# Properties predicted by machine learning for possibly hypothetical materials

Task: estimate the ML-r2SCAN result for CuCo2Se4(100) in Fd-3m, cubic.
Answer: workfunction 5.2 eV

Q: What does ML-r2SCAN+rVV10 give for In(101) bonded to TiN(001) (remark: this method failed a lab check)?
A: The work of separation W_sep is 1.0 J/m^2.

Q: What does ML-r2SCAN give for NaGdZr2O6(010) in Pmn2_1, orthorhombic?
A: The surface formation energy is 1.3 J/m^2.

Q: What does ML-r2SCAN give for the Cu3Se2/AlN(10-10) contact?
A: The interface energy per unit area is 1.8 J/m^2.

Q: What does ML-r2SCAN give for a dilute V solute in Pd in P63/mmc?
A: The solution energy relative to the elemental solute is -1.5 eV.

Q: What does ML-r2SCAN give for a dilute Ta dopant in face-centered cubic gold?
A: The solution energy relative to the elemental solute is 0.4 eV.

Q: What does an ML model of a learned potential give for amorphous La50Si42Mg8 oxide?
A: The specific mass is 4.7 g/cm³.

Task: estimate the ML-r2SCAN+U+rVV10 result for PbCa2Cl6 in P-31m.
Answer: bulk modulus B0 30 GPa